Source of all values: a machine-learned model estimating the named method's output, not calculations or measurements. Some random noise has been added.

Surrogate DFT-HSE06 predicts the complex binding energy for neutral defects (energy cost of separating the pair) for a Cr–Ag defect pair (Cr_{Si}–Ag_{i}) in alpha-quartz SiO2 (P3_221, trigonal) to be 5.1 eV.
The value we adopt for the surrogate DFT-HSE06 association energy (neutral defects, positive if bound) of an Y-vacancy complex (V$_\text{Ge}$–Y$_\text{Ge}$) in diamond-cubic germanium is about 2.52 eV.
Density functional theory with surrogate DFT-HSE06 puts the E_bind (energy released on pairing) for neutral defects for the Sr(Mg)-Li(i) associate in magnesium oxide (Fm-3m) at 0.9 eV.
For an As–Ni defect pair (As_{Sb}–Ni_{Ga}) in zinc-blende GaSb, the pair binding energy (positive = bound) for neutral pair from neutral constituents at the surrogate DFT-HSE06 level of theory is 0.31 eV.
Surrogate DFT-HSE06 puts the E_bind (neutral defects, isolated defects minus complex) for the Mn_i–Na_i pair in monoclinic Ga2O3 at 0.9 eV.
Method: surrogate DFT-HSE06; property: pairing energy (isolated defects minus complex) for neutral pair from neutral constituents; structure: interstitial Al next to interstitial N in rutile GeO2 (P42/mnm); value: 4.1 eV.
As for a vacancy–sodium defect pair (V_O–Na_i) in rhombohedral lanthanum aluminium oxide, the E_bind (neutral pair from neutral constituents, > 0 is attractive) with surrogate DFT-HSE06 comes out at about 1.8 eV.
If you need the bulk-to-interface segregation energy for an interface between Y (hcp) and Ge(111) containing a single Sc interstitial (remark: an idealized interface), surrogate DFT-r2SCAN gives -3.9 eV.
The table lists the surrogate r²SCAN+rVV10 work of separation (relaxed separated slabs minus the joined interface, per unit area, with the impurity on its preferred side) for the interface between Au(001) and α-cristobalite-type SiO2(101) containing 8.2e14 atoms/cm² of H (remark: this method failed a lab check: a work of adhesion's change between two substrates) as 0.4 J/m^2.
[surrogate DFT-r2SCAN] The work of adhesion (energy per area to part the interface into relaxed surfaces, leaving the impurity where the energy is lower) for the Sr(001)/TiC(001) stack with 0.83 ML of F between the layers (remark: not checked against measurements) is 1.36 J/m^2.
Property: dopant segregation energy (best interface site relative to the semiconductor interior, negative if the interface is preferred); system: Pt3Si on SiGe(100) with In on the Si sublattice at the interface (remark: an idealized interface); surrogate DFT-r2SCAN value: -1.2 eV.
The predicted work of separation for the Ta(110)/MoN(10-10) interface with H at a dose of 3.1e14 cm^-2 (remark: this method has passed no lab check, and failed one on pairs that react), using surrogate r²SCAN+rVV10, is about 4.1 J/m^2.
Using surrogate DFT-r2SCAN, we find that the relaxed work of adhesion for Sn(100) on C49-type TiSi2(010) with 1.2e15 atoms/cm² of S trapped beneath the film (remark: not checked against measurements) is 0.3 J/m^2.
The surrogate DFT-r2SCAN number for the interface segregation energy (lowest-energy interface site minus semiconductor bulk site) of H at an interstitial site at the YIr (relaxed from COD 1523282)/Si(100) interface (remark: an idealized interface) is -1.5 eV.
For reference, the surrogate DFT-r2SCAN minimum segregation energy (interface minus semiconductor interior, at the most favourable site) for the Ag interstitial in the interfacial region of Rh/Si(100) (remark: an idealized interface) is -1.5 eV.
Result for an Au substitutional on Si adjacent to a Ru substitutional on Si (Au$_{Si}$–Ru$_{Si}$) in 4H-SiC (#186), surrogate DFT-HSE06 level, binding energy (isolated defects minus complex) for neutral pair from neutral constituents: 1.4 eV.
For antimony-site phosphorus next to gallium-site indium (P_Sb–In_Ga) in GaSb-I, the pair binding energy for neutral defects (positive if bound) expected from surrogate DFT-HSE06 is 0.62 eV.
The value we adopt for the surrogate DFT-r2SCAN bulk-to-interface transfer energy (dopant energy at the best interface site minus that in the semiconductor) of a substitutional Zn atom in the interfacial region of Re/Ge(110) (remark: an idealized interface) is -1.1 eV.
